ML estimates for known or invented materials (not first-principles results)

With ML-r2SCAN meta-GGA, we obtain for a neutral S vacancy in Rb3WS4 (space group Pnma) (S-rich) an E_f of 3.4 eV.
With ML-r2SCAN+U, we obtain for neutral Va_{Gd} in Gd1 Mo2 O4 (space group Fd-3m) (Gd-rich growth conditions) an E_f of 7.3 eV.
With ML-r2SCAN meta-GGA, we obtain for a neutral Mg vacancy in Mg2Ga2PN5 (space group Imm2) (Mg-rich) an E_f of 6.0 eV.
Calculations on neutral Va_{O} in As1 Be1 Ga3 O16 Rb4 Ti3 (space group P1) (O-rich growth conditions) with ML-HSE06 hybrid DFT yield an E_f of 2.1 eV.
Calculations on neutral Va_{Cs} in Br4 Cs2 F2 Zr1 (space group C2/m) (Cs-rich growth conditions) with ML-r2SCAN+rVV10 yield an E_f of 6.0 eV.
Calculations on a neutral O vacancy in Ca3Al3SbSi2O14 (space group P321) (O-rich) with ML-r2SCAN meta-GGA yield an E_f of 4.4 eV.
With ML-r2SCAN meta-GGA, we obtain for a neutral N vacancy in ScTa3N4 (space group Pm-3m) (N-rich) an E_f of 1.0 eV.
With ML-r2SCAN meta-GGA, we obtain for neutral Va_{N} in Cu1 N20 Si19 (space group Imma) (N-rich growth conditions) an E_f of 3.3 eV.
With ML-r2SCAN meta-GGA, we obtain for neutral Va_{Sr} in Ag2 La5 Sr2 (space group R-3c) (Sr-rich growth conditions) an E_f of 1.3 eV.
Calculations on neutral Va_{Rb} in Ac1 Bi2 Rb3 Se6 (space group C2/m) (Rb-rich growth conditions) with ML-r2SCAN+rVV10 yield an E_f of 3.5 eV.
Calculations on neutral Va_{Ba} in Ba2 Fe1 O3 (space group C2/c) (Ba-rich growth conditions) with ML-r2SCAN+U yield an E_f of 4.5 eV.
With ML-r2SCAN meta-GGA, we obtain for neutral Va_{Na} in Cd1 F6 Na1 Tl1 (space group P4₂nm) (Na-rich growth conditions) an E_f of 7.0 eV.